A fitted model's guesses (not first-principles results)

- tetragonal C₈H₁₆CuMnN₁₂S₈ [I-4]: ML-r2SCAN+rVV10 electron effective mass mn* (density of states) 8 m0